Surrogate-model predictions

crystal; functional; remark; work of separation W_sep [J/m^2]
P42/mnm RuO2(110) on P212121 KAs(001); ML-predicted r²SCAN+rVV10; this method failed a lab check: work of separation; 1.11
LaZn(111) on a NbC(100) substrate; ML-predicted r²SCAN+rVV10; -; 2.1
Fm-3m ZrB12(100) on Fm-3m Ni(100); ML-predicted r²SCAN+rVV10; -; 4.75
cubic C(110) on a BaZrO3(110) substrate; ML-predicted r²SCAN+rVV10; -; 2.15
MoN(11-20) on a Co2FeSi(110) substrate; ML-predicted r²SCAN+rVV10; -; 3.78
R-3m TlBiS2(10-14) on F-43m ZrCoBi(110); ML-predicted r²SCAN+rVV10; -; 1.36
Th(111) on a HfGeO4(112) substrate; ML-predicted r²SCAN+rVV10; this method failed a lab check: work of separation; 3.05
NiSi(001) on an AgCd2GaS4(110) substrate; ML-predicted r²SCAN+rVV10; this method failed a lab check: work of separation; 1.16
bcc W(110) on a CaAl4O7(100) substrate; ML-predicted r²SCAN+rVV10; this method failed a lab check: work of separation; 1.33
Co2MnSn(110) on a V(110) substrate; ML-predicted r²SCAN+rVV10; -; 5.18
BaNbO3(100) on a SnO(001) substrate; ML-predicted r²SCAN+rVV10; this method failed a lab check: work of separation; 0.69
Lu(0001) on a V3Sn(100) substrate; ML-predicted r²SCAN+rVV10; -; 3.18
Ta5Ge3(110) on a CoF2(101) substrate; ML-predicted r²SCAN+rVV10; this method failed a lab check: work of separation; 2.11
Pm-3m Ti3InN(110) on Im-3m K(110); ML-predicted r²SCAN+rVV10; -; 1.08
Na(100) on a cubic CuI(100) substrate; ML-predicted r²SCAN+rVV10; this method failed a lab check: work of separation; 0.54
Pm-3n Nb3Ge(100) on R-3m MgCN2(11-20); ML-predicted r²SCAN+rVV10; this method failed a lab check: work of separation; 1.51